IrSrSb (space group P4/nmm), (101) surface plane by ML-r2SCAN+rVV10 => vacuum work function 2.9 eV
Al₂SeS₂ (space group P3m1), (10-12) surface plane by ML-r2SCAN+rVV10 => ionization potential (IP) 6.3 eV
InV₂Rb₃Cl₈O₃ (space group C2) by ML-r2SCAN => r2SCAN high-frequency relative permittivity 3.0
FeCo(110) [Pm-3m]/SrMg₂As₂(10-11) [P-3m1] interface by ML-r2SCAN+rVV10 with HSE06 band edges (remark: this method failed a lab check) => n-SBH 0.5 eV
Sr₂LiO₂Cl (space group R-3m) by ML-r2SCAN => static dielectric constant 10
Th₂Ca₈TePN₆ (space group Pm) by ML-r2SCANh (remark: without LO-TO splitting) => highest phonon wavenumber at q = 0 (without LO–TO splitting) 555 1/cm
ML MoTe₂ supported on TiSe₂ by ML-r2SCAN+rVV10 with HSE06 band edges (remark: this method failed a lab check) => n-SBH 1.4 eV
PtMgGe (space group Pnma), (113) surface plane by ML-r2SCAN+rVV10 => surface formation energy 1.2 J m-2
a-Hf₀.₉₃Lu₀.₀₇O₁.₉₆ by ML-r2SCAN with HSE06's shift (remark: a learned potential made the glass; this method failed a lab check) => estimated band gap energy by the Tauc method 5.5 eV
Fe₂Nb₆K (space group Fm-3m), neutral iron vacancy (V_Fe), under iron-rich conditions by ML-r2SCAN => defect formation energy 1.9 eV
TiPN (space group P4/nmm), (111) surface plane by ML-r2SCAN+rVV10 => vacuum work function 4.2 eV
amorphous In48Bi32Sb14Zr6 oxide by ML-r2SCAN+rVV10 (remark: a learned potential made the glass) => E 76 GPa
ScNi₂Ga contact on SiGe(110) by ML-r2SCAN => energy per unit interface area 0.1 J m-2
Al3AgAsAu3Se8 (space group P3m1), Se vacancy by ML-r2SCAN with HSE06 band edges (remark: further charges may be stable) => (0/+1) charge transition level above the VBM 0.3 eV
amorphous Si65Bi35 oxynitride with 38% N by ML-r2SCAN+rVV10 (remark: a learned potential made the glass) => E 92 GPa
AuSbO (space group Pcca), (101) surface plane by ML-r2SCAN => vacuum work function 4.6 eV